Approximate values from a learned model (not first-principles results):

Compound; Symmetry; Functional; Result
NbNiB₂; Pnma; ML-r2SCAN meta-GGA; ħω_p 3.03 eV
CrFe8Ge9; C2/m; ML-r2SCAN meta-GGA; ħω_p 1.99 eV
La3Ru2Cu2Ge4; Immm; ML-r2SCAN meta-GGA; ħω_p 2.81 eV
Sc₄Pt; I4/m; ML-r2SCAN meta-GGA; ħω_p 2.38 eV
Ba₃InN; Cmmm; ML-r2SCAN meta-GGA; ħω_p 1.93 eV
Y₇Sc₃Nb₇Al₃N₄; Cmmm; ML-r2SCAN meta-GGA; ħω_p 2.35 eV
Y₆AlS₅; C2/m; ML-r2SCAN meta-GGA; ħω_p 4.16 eV
Ba₈Rh₃F; R3̄m; ML-r²SCAN+rVV10; ħω_p 2.08 eV
ZrTiTe4; P2/m; ML-r2SCAN meta-GGA; r2SCAN plasma frequency 2.19 eV
LaRuNi₂; R3̄m; ML-r2SCAN meta-GGA; ħω_p 2.77 eV
In₅Sn₂Hf; Pmm2; ML-r2SCAN meta-GGA; ħω_p 5.10 eV
Ca₂Zn₅Ga₄Fe₃Pd₄; C2; ML-r2SCAN meta-GGA; ħω_p 2.69 eV
Ba4Ti3Zn9Ag2Au6; P-4m2; ML-r2SCAN meta-GGA; ħω_p 2.55 eV
BaMg₂AuIn; P6₃/mmc; ML-r2SCAN meta-GGA; ħω_p 4.11 eV
AlSn2Ir2O8; P1; ML-r2SCAN meta-GGA; ħω_p 1.50 eV
YMg₄InGa₇Ir; P4/mmm; ML-r2SCAN meta-GGA; ħω_p 5.46 eV